Estimates, from a fitted model

For each compound: ML-estimated average volume per atom [Å³/atom]; ML-estimated total thermal conductivity [W/(m K)]; ML-estimated bulk modulus [GPa]
EuH₅C₄SeN₂O₇: 10.86 1.83 33.4
TmH₃ (thulium trihydride): 9.09 7.2 91
GdBr₃O₉: 15.21 1.61 39.7
GaAl₄Er: 18.76 28.3 80
Sn₂ZnMgSb₄: 32.3 2.63 47.1
SnAl₄C₄: 12.56 10.2 151
Ca₃Rb₂S₄O₁₆ (P2₁/c): 15.00 1.34 33.8
O10F3Br2Cl2IN2: 16.75 0.93 13.8
LaAs4Rh2: 19.02 3.62 121
CdCaSe₂O₆: 14.86 1.66 50
CoPbKF₆ (P2₁/c): 15.43 1.31 40.7
SnIr2Au: 15.98 36.4 221
CoH2Pb2Cl3O2: 17.61 0.88 34.0
CrInZnS₄: 19.76 2.10 81
Ag₂H₈Pt₅N₄S₄: 13.63 2.89 46.4
Y2Zn2Sn: 22.7 14.1 69
WCs2O2F4: 19.35 0.80 20.5
HfLuSi: 20.9 12.8 101
MoO6Sm2: 13.51 2.42 118
SnPF₄Ge₅NO₃: 16.85 2.04 28.8
Ir₂ErB₂: 14.16 21.1 205
Na₃₂CuN₈F₁₆: 14.83 2.35 37.9
SiTe₂O₆: 13.86 3.19 40.0
MnSi₃Te₉O₂₆: 14.13 1.94 45.7
BeAg2O2: 12.48 2.66 103
VSiAsH₅O₂ (C2/c): 11.68 2.71 24.9
LiTiTaF6: 12.12 2.14 60
Hf₆Si₂B: 17.84 19.9 152
PrSb₃Os: 24.1 6.3 93
Ga₆CoYbO₁₂: 10.62 4.04 196
KPr(MoO4)2: 14.91 2.50 63
Ca₃Mn₂H₄C₈O₁₄: 12.07 2.33 52